Please note that all values here are machine-learned estimates of the indicated method's results, not actual calculations or measurements. Some random noise has been added.

For substitutional Cl on the S site next to Zr at an interstitial site in 2H-tungsten disulphide, ML-HSE06 gives the pair binding energy (positive = bound) for neutral defects as 0.6 eV.
If you need the segregation energy per dopant atom for an extra boron atom between lattice sites located at the silicon(001)/chromium boundary (remark: an idealized interface), ML-r²SCAN gives -3.4 eV.
We report the ML-r²SCAN work of separation for a film of niobium(110) on S-terminated Ti₂SC(0001) with silicon at 1/3 monolayer coverage at the interface (remark: not checked against measurements) as 0.8 J m-2.
What does ML-r²SCAN give for the work of adhesion (energy per area to part the interface into relaxed surfaces, leaving the impurity where the energy is lower) of the silver(001)-on-PdCoO₂(01-12) interface carrying 0.70 ML of nitrogen (remark: not checked against measurements)? 0.05 J m-2.
Based on ML-HSE06, the binding energy (positive if they attract) (between neutral defects) for the vacancy–manganese complex (VGa–MnGa) in gallium arsenide (GaAs) is estimated at 0.64 eV.
The predicted relaxed separation energy per unit area for an overlayer of gold(111) on Mo-terminated dimolybdenum boride (001) with an amount of oxygen equivalent to 0.88 ML at the buried interface (remark: this method has passed no lab check, and failed one on pairs that react), using ML-r2SCAN+rVV10, is 0.7 J m-2.
Applied to Ca on the Ce site complexed with Bi on the Ce site in fluorite ceric oxide, ML-HSE06 gives the binding energy E_b for neutral pair from neutral constituents (positive means attraction) as 2.6 eV.
The ML-r²SCAN minimum segregation energy (interface minus semiconductor interior, at the most favourable site) for tellurium occupying one Ge site at the germanium(001) face beneath a layer of gallium (α-gallium) (remark: an idealized interface) is -2.23 eV.
Density functional theory with ML-r2SCAN+rVV10 puts the interfacial work of separation for the copper(001)/dimolybdenum carbide (111) interface with 4.1 hydrogen atoms per square nanometre (remark: this method has passed no lab check, and failed one on pairs that react) at 2.8 J m-2.
In the case of Pt in an interstitial position paired with Cu in an interstitial position in anatase (titanium(IV) oxide), the pairing energy for neutral pair from neutral constituents (positive if bound) from ML-HSE06 is about 0.3 eV.
The ML-r2SCAN+rVV10 prediction for the separation energy per unit area (after relaxation, impurity kept on the side that minimizes the energy) of the ruthenium aluminide (110)/yttrium orthoaluminate (100) interface with nitrogen at 6.6 atoms per nm² (remark: this method failed a lab check: a work of adhesion's change between two substrates) is about 1.3 J m-2.
